Estimates from a network trained on simulations for real and hypothetical materials (not simulated directly).

We ran ML-r²SCAN+U on monoclinic MoCd<sub>3</sub>Ti<sub>2</sub>F<sub>15</sub> (P2<sub>1</sub>/c) and found that its splitting between the lowest CB and the next like-spin CB is 0.02 eV.
We ran ML-r²SCAN+U on triclinic MnGeO<sub>5</sub>P (P-1) and found that its splitting between the lowest CB and the next like-spin CB is 0.64 eV.
We ran ML-r2SCAN meta-GGA on trigonal FeLiIO<sub>6</sub> (P312) and found that its splitting between the lowest CB and the next like-spin CB is 0.90 eV.
When hexagonal MnYbO<sub>3</sub> (P6<sub>3</sub>cm) is calculated with ML-r²SCAN+U, the splitting between the lowest CB and the next like-spin CB is 0.00 eV.
When triclinic Ti<sub>4</sub>MnNiBeMgO<sub>12</sub> (P1) is calculated with ML-r²SCAN+U, the splitting between the lowest CB and the next like-spin CB is 0.02 eV.
We ran ML-r²SCAN+U on AgNiSbO4 (R-3) and found that its splitting between the lowest CB and the next like-spin CB is 2.01 eV.
We ran ML-r2SCAN meta-GGA on rhombohedral RuLi<sub>6</sub>KO<sub>6</sub> (R-3m) and found that its splitting between the lowest CB and the next like-spin CB is 0.01 eV.
We ran ML-r2SCAN meta-GGA on monoclinic PuK<sub>5</sub>O<sub>6</sub> (C2/m) and found that its splitting between the lowest CB and the next like-spin CB is 0.01 eV.
We ran ML-r2SCAN meta-GGA on TlCuF3 (I4/mcm) and found that its splitting between the lowest CB and the next like-spin CB is 0.01 eV.
We ran ML-r²SCAN+rVV10 on KGdTe2 (R-3m) and found that its splitting between the lowest CB and the next like-spin CB is 0.22 eV.
We ran ML-r²SCAN+U+rVV10 on monoclinic CrCoF<sub>6</sub> (C2) and found that its splitting between the lowest CB and the next like-spin CB is 0.23 eV.
When tetragonal CoZnON (P4/nmm) is calculated with ML-r2SCAN meta-GGA, the splitting between the lowest CB and the next like-spin CB is 0.04 eV.
We ran ML-r²SCAN+U on Tl3Mn2Cl2F5 (I4/mmm) and found that its splitting between the lowest CB and the next like-spin CB is 0.34 eV.
We ran ML-r²SCAN+U+rVV10 on trigonal CrCdKCl<sub>6</sub> (P-31c) and found that its splitting between the lowest CB and the next like-spin CB is 0.00 eV.
We ran ML-r²SCAN+U+rVV10 on monoclinic CoNiI<sub>4</sub> (P2/m) and found that its splitting between the lowest CB and the next like-spin CB is 0.04 eV.
We ran ML-r²SCAN+U on trigonal Rb<sub>3</sub>CeB<sub>2</sub>O<sub>6</sub> (P-3m1) and found that its splitting between the lowest CB and the next like-spin CB is 0.49 eV.
We ran ML-r²SCAN+U on orthorhombic MnOs<sub>3</sub>O<sub>6</sub> (Immm) and found that its splitting between the lowest CB and the next like-spin CB is 0.10 eV.
We ran ML-r2SCAN meta-GGA on FrEuO2 (Pmmm) and found that its splitting between the lowest CB and the next like-spin CB is 0.53 eV.
We ran ML-r²SCAN+U on triclinic Co<sub>4</sub>Ca<sub>2</sub>Ra<sub>3</sub>F<sub>18</sub> (P1) and found that its splitting between the lowest CB and the next like-spin CB is 0.03 eV.
When ZrMo4Se8 (R3m) is calculated with ML-r2SCAN meta-GGA, the splitting between the lowest CB and the next like-spin CB is 0.12 eV.
We ran ML-r²SCAN+U on monoclinic FeCuRb<sub>5</sub>CsO<sub>5</sub> (Cm) and found that its splitting between the lowest CB and the next like-spin CB is 0.49 eV.
When tetragonal FeNiBe<sub>14</sub>O<sub>16</sub> (P4/mmm) is calculated with ML-r²SCAN+U, the splitting between the lowest CB and the next like-spin CB is 0.06 eV.
We ran ML-r²SCAN+rVV10 on monoclinic Ce<sub>2</sub>NaAg<sub>3</sub>Te<sub>6</sub> (C2/m) and found that its splitting between the lowest CB and the next like-spin CB is 0.00 eV.
When monoclinic NiRbPO<sub>4</sub> (P2<sub>1</sub>/c) is calculated with ML-r²SCAN+U, the splitting between the lowest CB and the next like-spin CB is 0.01 eV.
We ran ML-r2SCAN meta-GGA on La3CrS6 (Pnnm) and found that its splitting between the lowest CB and the next like-spin CB is 0.33 eV.
We ran ML-r2SCAN meta-GGA on trigonal Cr<sub>2</sub>EuRbO<sub>8</sub> (P-3m1) and found that its splitting between the lowest CB and the next like-spin CB is 2.26 eV.
When monoclinic UYS<sub>4</sub> (P2/m) is calculated with ML-r²SCAN+rVV10, the splitting between the lowest CB and the next like-spin CB is 0.04 eV.
When orthorhombic CoTi<sub>2</sub>O<sub>10</sub>V<sub>2</sub> (Cmme) is calculated with ML-r²SCAN+U, the splitting between the lowest CB and the next like-spin CB is 0.05 eV.
We ran ML-r²SCAN+U on tetragonal SnFeNiF<sub>6</sub> (P4<sub>2</sub>nm) and found that its splitting between the lowest CB and the next like-spin CB is 0.02 eV.
We ran ML-r²SCAN+U on rhombohedral W<sub>2</sub>PbV<sub>4</sub>O<sub>17</sub> (R3) and found that its splitting between the lowest CB and the next like-spin CB is 0.03 eV.
When K4Rb3NaV2Cl12 (Pmn21) is calculated with ML-r²SCAN+U+rVV10, the splitting between the lowest CB and the next like-spin CB is 0.01 eV.
When rhombohedral Co<sub>2</sub>LaNO<sub>6</sub> (R-3) is calculated with ML-r²SCAN+U, the splitting between the lowest CB and the next like-spin CB is 0.05 eV.